Crystal & Space group & Method & Remark & Result \\
\hline
Ag with Mn in solid solution (800 K) & - & ML-r2SCAN meta-GGA & - & intergranular segregation free energy -0.01 eV \\
KNb$_{0.5}$Ta$_{0.5}$O$_{3}$–AgNbO$_{3}$ heterointerface, coherently strained to (001)-oriented SrTiO$_{3}$ & - & an ML model of a dielectric-dependent hybrid + SOC & this method failed a lab check & barrier height for electrons going from the first layer to the second layer -0.23 eV \\
yttrium thiophosphate & P3$_{1}$21 & ML-r2SCAN meta-GGA & - & compression modulus 25.7 GPa \\
Dy(10$\bar{1}$1) [P6$_{3}$/mmc] deposited on AlWO$_{4}$(20$\bar{1}$) [C2/m] & - & ML-r2SCAN+rVV10 with HSE06 band edges & this method failed a lab check; 4f levels left out & Schottky barrier height for electrons 0.25 eV \\
scandium tellurite & P6$_{3}$/m & ML-r2SCAN meta-GGA & - & electron effective mass m* 1.64 mₑ \\
C$_{13}$H$_{10}$ClNNi & P$\bar{1}$ & ML-r2SCAN+rVV10 & - & G-modulus 5.9 GPa \\
Nb$_{4}$AlC$_{3}$(0001) [P6$_{3}$/mmc]/BiCuS$_{2}$(001) [Pnma] junction & - & ML-r2SCAN+rVV10 & this method failed a lab check & work of separation (WoS) 2.96 J/m2 \\
PtSi(100) [Pnma] deposited on InGaN$_{2}$(010) [Pmc2$_{1}$] [wurtzite (10-10)] & - & ML-r2SCAN+rVV10 with HSE06 band edges & this method failed a lab check & Schottky barrier height for electrons 0.01 eV \\